Estimated by a model fitted to DFT

Task: estimate the ML-predicted HSE06 result for a nearest-neighbor Br_O–Be_Hf pair in monoclinic HfO2 (remark: shallow levels aren't counted).
Answer: transition level above valence band (+1/-1) 1.61 eV